ML estimates for materials that may not exist (not simulated directly):

tetragonal Ru$_{5}$Nb$_{4}$Zn (P4/mmm)
functional: ML-r²SCAN
width of the hyperbolic region: 0.000 eV

monoclinic Al$_{2}$AuYb$_{2}$ (C2/m)
functional: ML-r2SCAN+rVV10
width of the hyperbolic region: 0.000 eV

orthorhombic Mg$_{2}$Ca$_{3}$GeO (Imm2)
functional: ML-r²SCAN
width of the hyperbolic region: 0.020 eV

orthorhombic CoMoTiSi$_{2}$ (Imm2)
functional: ML-r²SCAN
width of the hyperbolic region: 0.000 eV

TmCu4Ni9P8W3 (P3m1)
functional: ML-r²SCAN
width of the hyperbolic region: 0.000 eV

Ag5In (R32)
functional: ML-r²SCAN
width of the hyperbolic region: 0.000 eV

monoclinic Ir$_{3}$SrP$_{2}$ (C2/m)
functional: ML-r²SCAN
width of the hyperbolic region: 0.000 eV

rhombohedral Au$_{3}$Ru$_{6}$TlAl$_{2}$O$_{20}$ (R3m)
functional: ML-r²SCAN
width of the hyperbolic region: 0.000 eV

tetragonal GaPdV (I4mm)
functional: ML-r²SCAN
width of the hyperbolic region: 0.000 eV

tetragonal V$_{3}$Ta$_{2}$ (P4/mmm)
functional: ML-r²SCAN
width of the hyperbolic region: 0.000 eV

monoclinic CoSr$_{3}$C$_{4}$ (C2/m)
functional: ML-r²SCAN
width of the hyperbolic region: 0.002 eV

triclinic Ni$_{2}$Fe$_{2}$Cr (P$\bar{1}$)
functional: ML-r²SCAN
width of the hyperbolic region: 0.000 eV

monoclinic Zn$_{2}$Ni$_{5}$ (C2/c)
functional: ML-r²SCAN
width of the hyperbolic region: 0.000 eV

orthorhombic Cu$_{5}$Ba$_{2}$P$_{4}$ (Fmmm)
functional: ML-r²SCAN
width of the hyperbolic region: 0.000 eV

hexagonal Sc$_{4}$SiN$_{2}$O (P$\bar{6}$m2)
functional: ML-r²SCAN
width of the hyperbolic region: 0.001 eV

Mg6PtZn5 (P2/m)
functional: ML-r²SCAN
width of the hyperbolic region: 0.000 eV